Surrogate-model predictions

| compound | space group | system | theory | remark | result |
|---|---|---|---|---|---|
| CuAu-I ordered InGaAs2 | P-4m2 | Mg on In's site next to a vacancy of Ga, an ordered alloy | ML-hybrid DFT (HSE06) | - | E_bind (positive means attraction) for Fermi level in the middle of the gap -0.08 eV |
| wurtzite GaN | P63mc | La on Ga's site next to Li on Ga's site | ML-hybrid DFT (HSE06) | - | E_bind (positive means attraction) for (La_Ga-Li_Ga) (q = +1) formed from La_Ga (q = +1) + Li_Ga (q = 0) 1.59 eV |
| zinc-blende SiGe | F-43m | F on Si's site next to interstitial Na, an ordered alloy | estimated hybrid DFT (HSE06) | - | E_bind (positive means attraction) for (F_Si-Na_i) (q = +2) formed from F_Si (q = +1) + Na_i (q = +1) 0.46 eV |
| diamond cubic elemental silicon | Fd-3m | (Ge_Si + V_Si) complex | surrogate hybrid DFT (HSE06) | shallow levels aren't counted | acceptor level (0/-) above Ev 0.71 eV |
| zinc-blende gallium(III) phosphide | - | (B_Ga + Ga_P) complex | surrogate hybrid DFT (HSE06) | - | E_bind (positive means attraction) for neutral pair from neutral constituents 0.74 eV |
| zinc-blende gallium(III) arsenide | F-43m | (B_Ga + Sc_Ga) complex | surrogate hybrid DFT (HSE06) | - | E_bind (positive means attraction) for (B_Ga-Sc_Ga) (q = 0) formed from B_Ga (q = 0) + Sc_Ga (q = 0) 0.06 eV |
| theta-aluminium oxide | - | (As_Al + C_O) complex | ML-hybrid DFT (HSE06) | shallow levels aren't counted | acceptor level (0/-) above Ev 4.83 eV |
| InGaZnO4 (indium gallium zinc oxide) | P2/m | (K_In + Li_Zn) complex, compositionally ordered alloy | ML-predicted hybrid DFT (HSE06) | shallow levels aren't counted | triple acceptor level (2-/3-) above Ev 1.66 eV |
| bixbyite indium sesquioxide | Ia-3 | (Be_In + Mo_In) complex | ML-estimated hybrid DFT (HSE06) | - | E_bind (positive means attraction) for (Be_In-Mo_In) (q = +1) formed from Be_In (q = -1) + Mo_In (q = +2) 1.04 eV |
| monoclinic zirconium oxide | - | (Be_Zr + V_O) complex | estimated hybrid DFT (HSE06) | - | E_bind (positive means attraction) for (Be_Zr-V_O) (q = 0) formed from Be_Zr (q = -2) + V_O (q = +2) 2.02 eV |
| monoclinic hafnium dioxide | P2_1/c | (Mg_Hf + Ni_Hf) complex | ML-estimated hybrid DFT (HSE06) | - | E_bind (positive means attraction) for Fermi level in the middle of the gap -0.59 eV |
| 3C-carborundum | - | V_C-mediated Sn_C diffusion, charge state 0 | surrogate DFT (r2SCAN) | - | migration barrier 6.27 eV |
| wurtzite zinc(II) oxide | - | F_i diffusion, charge state +1 | ML-estimated hybrid DFT (HSE06) | - | migration barrier 1.96 eV |
| argutite (germanium oxide) | - | (As_Ge + Mg_Ge) complex | surrogate hybrid DFT (HSE06) | shallow levels aren't counted | acceptor level (0/-) above Ev 0.85 eV |
| periclase (magnesia) | - | (B_Mg + Cu_Mg) complex | estimated hybrid DFT (HSE06) | shallow levels aren't counted | donor level (+/0) above Ev 3.13 eV |
| ceria (CeO2) | Fm-3m | Fe on Ce's site next to Ti on Ce's site | ML-hybrid DFT (HSE06) | shallow levels aren't counted | double donor level (2+/+) below Ec 2.79 eV |
| zinc-blende indium(III) phosphide | - | V_P-mediated C_P diffusion, charge state -2 | surrogate DFT (r2SCAN) | - | migration barrier 2.08 eV |
| bulk 2H-molybdenum(IV) sulfide | - | Cl_i diffusion, charge state -1 | ML-DFT (r2SCAN) | - | migration barrier 0.9 eV |
| Y2O3 | Ia-3 | As migration by the interstitial mechanism, bixbyite, charge +1 | ML-hybrid DFT (HSE06) | - | migration barrier 1.16 eV |
| zinc-blende ZnSe | - | V_Se-mediated C_Se diffusion, charge state 0 | surrogate DFT (r2SCAN) | - | migration barrier 2.04 eV |
| TiO2 | P42/mnm | Pd migration by the interstitial mechanism, rutile, charge +3 | estimated hybrid DFT (HSE06) | - | migration barrier 1.09 eV |
| tungstenite (tungsten disulphide) | P6_3/mmc | (Mg_W + W_i) complex | ML-predicted hybrid DFT (HSE06) | - | E_bind (positive means attraction) for (Mg_W-W_i) (q = 0) formed from Mg_W (q = -2) + W_i (q = +2) 2.94 eV |
| ordered Hf0.5Zr0.5O2 | Pc | (Cd_Hf + Ge_Hf) complex, compositionally ordered alloy | ML-hybrid DFT (HSE06) | shallow levels aren't counted | acceptor level (0/-) above Ev 1.16 eV |
| tetragonal stannous oxide | - | In_i diffusion, charge state +3 | ML-DFT (r2SCAN) | - | migration barrier 0.82 eV |